Surrogate-model predictions for known or invented materials:

[ML-r²SCAN+rVV10] a-Ge10Se72Te18 (remark: a learned potential made the glass): density = 4.55 g/cm³
[ML-DFT (r2SCAN)] amorphous Al61Ti27Hf12 oxide (remark: a learned potential made the glass): static dielectric constant = 14.2